The room-temperature ML-estimated index of refraction in AlCsF<sub>6</sub>K<sub>2</sub> is 1.42.